Machine-learning estimates, not calculations

ML-predicted HSE predicts that Ba on Ga's site next to S on O's site in β-Ga2O3 [C2/m] (remark: shallow levels aren't counted) has a (+/3+) level relative to the valence band maximum of 1.75 eV.

ML-predicted HSE gives C on Zr's site next to Li on Zr's site in HfZrO4 [Pc] (an ordered alloy) (remark: shallow levels aren't counted) a (5-/3-) level relative to the valence band maximum of 4.82 eV.

ML-estimated HSE predicts that the N-Ba pair (N(B)–Ba(B)) in h-boron nitride (remark: shallow levels aren't counted) has a (+/2+) level relative to the valence band maximum of 0.54 eV.

ML-estimated HSE predicts that F on C's site next to S on Si's site in 4H-SiC [P63mc] (remark: shallow levels aren't counted) has a (+/2+) level relative to the valence band maximum of 1.41 eV.

ML-HSE predicts that Nb on Hf's site next to Ta on Hf's site in HfO2 [Pca21] (remark: shallow levels aren't counted) has a (6-/5-) level relative to the valence band maximum of 5.96 eV.

ML-predicted HSE predicts that the C-B pair (C(O)–B(Al)) in corundum (aluminum(III) oxide) (remark: shallow levels aren't counted) has a (4+/6+) level relative to the valence band maximum of 0.86 eV.

ML-HSE gives the Pt-O pair (Pt(Si)–O(Si)) in diamond cubic elemental silicon (remark: shallow levels aren't counted) a (+/2+) level relative to the valence band maximum of 0.15 eV.

surrogate HSE predicts that S on O's site next to a vacancy of O in hexagonal La2O3 [P-3m1] (remark: shallow levels aren't counted) has a (6+/8+) level relative to the valence band maximum of 0.83 eV.

ML-estimated HSE gives B on Ga's site next to W on In's site in InGaZnO4 [P2/m] (an ordered alloy) (remark: shallow levels aren't counted) a (+/2+) level relative to the valence band maximum of 2.7 eV.

ML-estimated HSE predicts that the Te-As pair (Te(N)–As(Al)) in 2H-aluminium nitride (remark: shallow levels aren't counted) has a (+/3+) level relative to the valence band maximum of 2.28 eV.

estimated HSE gives the Co-Y pair (Co(i)–Y(In)) in bixbyite diindium trioxide (remark: shallow levels aren't counted) a (+/2+) level relative to the valence band maximum of 1.96 eV.

estimated HSE gives the H-Zr pair (H(i)–Zr(Zn)) in wurtzite zinc monoxide (remark: shallow levels aren't counted) a (+/3+) level relative to the valence band maximum of 2.26 eV.